Rough figures, taken from calculations and perturbed at random.

[approximate PBE0] The binding energy (positive if they attract) (C_O(+2) + Si_Zr(0) → C_O–Si_Zr(+2)) for a complex of a substitutional carbon impurity at the oxygen site and a substitutional silicon impurity at the zirconium site in m-zirconium(IV) oxide is 2.57 eV.
As for a complex of a substitutional oxygen impurity at the nitrogen site and a nitrogen-site vacancy in aluminium nitride (AlN), the binding energy (positive if they attract) (O_N(-1) + v_N(-1) → O_N–v_N(-2)) with approximate PBE0 comes out at about 1.3 eV.
In this work, the binding energy (positive if they attract) (Fermi level at mid-gap) for a complex of a substitutional calcium impurity at the gallium site and a substitutional hafnium impurity at the gallium site in monoclinic gallium sesquioxide at the approximate HSE06 level is 0.59 eV.
Note that the approximate r2SCAN binding energy (positive if they attract) (In_Hf(-1) + Li_i(-1) → In_Hf–Li_i(-2)) for a complex of a substitutional indium impurity at the hafnium site and lithium at an interstitial site in monoclinic hafnium(IV) oxide (remark: some electrons of In_Hf–Li_i(-2) may be the host's own; some electrons of Li_i(-1) may be the host's own) is about 0.32 eV.
